Machine-learning estimates for possibly hypothetical materials (not simulated directly).

We ran ML-r2SCAN+rVV10 with HSE06 band edges on copper aluminum ditelluride (001)/RbTmS2(0001) (remark: 4f levels left out) and found that its hole barrier from the film into the substrate is -0.96 eV.
We ran ML-r²SCAN on W on H-terminated diamond(111) and found that its interfacial energy σ is 2.65 J/m^2.
When Y3Ca3Pd2Zn (space group No. 189) is calculated with ML-r²SCAN, the plasma energy ħω_p is 2.48 eV.
When HfV3Cu4 (space group Pmmm) is calculated with ML-r²SCAN, the heat of formation is 0.01 eV atom⁻¹.